TaNbAu2O8 (space group P1) by ML-HSEsol => static dielectric constant 20.1